Surrogate-model predictions

We ran surrogate HSE06 on O on S's site next to interstitial K in 2H-WS2 in P63/mmc and found that its binding energy (positive if they attract) (O_S(0) + K_i(+1) → O_S–K_i(+1)) is 0.14 eV.